Machine-learning estimates, not calculations

* NiTe₂(0001)/Hf₅Si₃(0001) interface: ML-r2SCAN+rVV10 work of separation 2.58 J m-2
* Pt₂Ge₃(201)/Mo(100) interface: ML-r2SCAN+rVV10 work of separation 4.04 J m-2
* V₂GaC(101̄0)/HfSiO₄(100) interface: ML-r2SCAN+rVV10 (remark: this method failed a lab check: work of separation) work of separation 0.67 J m-2
* CoPt(001)/NiB(111) interface: ML-r2SCAN+rVV10 work of separation 4.54 J m-2
* AgGaTe₂(101)/ZnF₂(100) interface: ML-r2SCAN+rVV10 work of separation 0.31 J m-2
* Fd-3m LuIr2(110) on C2/m Hf2Te(001): ML-r2SCAN+rVV10 work of separation 2.68 J m-2
* YPt₃(100)/Ti₅Si₄(001) interface: ML-r2SCAN+rVV10 work of separation 5.28 J m-2
* Sr(111) on B-ended ScB2(0001) (aluminium diboride structure): ML-r2SCAN+rVV10 (remark: this method has passed no lab check, and failed one on pairs that react) work of separation 3.15 J m-2
* Co₂B(211)/BiOF(001) interface: ML-r2SCAN+rVV10 (remark: this method failed a lab check: work of separation) work of separation 0.88 J m-2
* Fm-3m Ag(110) on P63/mmc Ru2B3(10-10): ML-r2SCAN+rVV10 work of separation 2.68 J m-2
* LaRh(010)/MnPt(001) interface: ML-r2SCAN+rVV10 work of separation 3.03 J m-2
* GaSb(100)/LiAlSi(100) interface: ML-r2SCAN+rVV10 work of separation 2.41 J m-2